Calculated results with some random noise added

approximate hybrid DFT (HSE06) predicts that Zn on In's site next to interstitial F in bixbyite In2O3 (space group Ia-3) (remark: Zn_In–F_i(0) can rearrange into a lower defect; the host may rearrange around Zn_In–F_i(0); Zn_In–F_i can rearrange into a lower defect; F_i can rearrange into a lower defect) has a binding energy Eb (neutral pair from neutral constituents, > 0 is attractive) of 0.94 eV. approximate hybrid DFT (HSE06) predicts that a F dopant on an O site adjacent to a B dopant on a Mg site (FO–BMg) in rocksalt magnesium oxide (remark: B_Mg–F_O can rearrange into a lower defect) has a binding energy Eb (B_{Mg}[1-] + F_{O}[1+] ⇌ (B_{Mg}–F_{O})[0], > 0 is attractive) of 1.58 eV. approximate hybrid DFT (HSE06) predicts that a Mg dopant on a Ga site adjacent to a Be dopant on a Ga site (MgGa–BeGa) in wurtzite gallium nitride (remark: the host may rearrange around Be_Ga–Mg_Ga(+1)) has a binding energy Eb (EF at the VBM, > 0 is attractive) of 0.66 eV. approximate hybrid DFT (HSE06) gives B on N's site next to C on N's site in h-BN (space group P63/mmc) a binding energy Eb (B_{N}[0] + C_{N}[0] ⇌ (B_{N}–C_{N})[0], > 0 is attractive) of 0.46 eV. approximate hybrid DFT (HSE06) gives a N dopant on an O site adjacent to an In dopant on a Zn site (NO–InZn) in zincite (zinc oxide) a binding energy Eb (In_{Zn}[1+] + N_{O}[1-] ⇌ (In_{Zn}–N_{O})[0], > 0 is attractive) of 1.43 eV. approximate hybrid DFT (HSE06) predicts that a Ge dopant on an Al site adjacent to a Cl dopant on an O site (GeAl–ClO) in alpha-alumina has a binding energy Eb (neutral pair from neutral constituents, > 0 is attractive) of 4.22 eV. approximate hybrid DFT (HSE06) predicts that a Zr dopant on a Hf site adjacent to a La dopant on a Hf site (ZrHf–LaHf) in hafnium oxide (HfO2) (space group Pca2_1) has a binding energy Eb (La_{Hf}[1-] + Zr_{Hf}[0] ⇌ (La_{Hf}–Zr_{Hf})[1-], > 0 is attractive) of 0.1 eV. approximate hybrid DFT (HSE06) predicts that the F interstitial adjacent to a B dopant on a Ge site (F_{i}–B_{Ge}) in zincblende SiGe (space group F-43m) (ordered alloy structure) (remark: B_Ge–F_i(0) can rearrange into a lower defect; B_Ge–F_i can rearrange into a lower defect; F_i can rearrange into a lower defect) has a binding energy Eb (neutral pair from neutral constituents, > 0 is attractive) of 1.25 eV. approximate hybrid DFT (HSE06) gives the H interstitial adjacent to a Sn dopant on a Si site (H_{i}–Sn_{Si}) in quartz (silica) (space group P3_221) a binding energy Eb (Sn_{Si}[0] + H_{i}[1-] ⇌ (Sn_{Si}–H_{i})[1-], > 0 is attractive) of 1.7 eV. approximate hybrid DFT (HSE06) gives a C dopant on a P site adjacent to a Be dopant on an In site (CP–BeIn) in ZB indium phosphide a binding energy Eb (Be_{In}[1-] + C_{P}[1-] + h⁺ ⇌ (Be_{In}–C_{P})[1-], > 0 is attractive) of -0.23 eV. approximate hybrid DFT (HSE06) predicts that the N self-interstitial adjacent to the N self-interstitial (N_{i}–N_{i}) in wurtzite aluminum nitride (space group P6_3mc) has a binding energy Eb (N_{i}[0] + N_{i}[0] ⇌ (N_{i}–N_{i})[0], > 0 is attractive) of 1.48 eV. approximate hybrid DFT (HSE06) predicts that a Sn dopant on a Ga site adjacent to a Cl dopant on an O site (SnGa–ClO) in β-gallium oxide has a binding energy Eb (neutral pair from neutral constituents, > 0 is attractive) of -1.05 eV.